Rough figures, taken from calculations and perturbed at random

4H-SiC, S-on-C substitution paired with the V_C defect at nearest-neighbour distance / approximate HSE06 / CBM-referenced depth of ε(+3/+2) 2.57 eV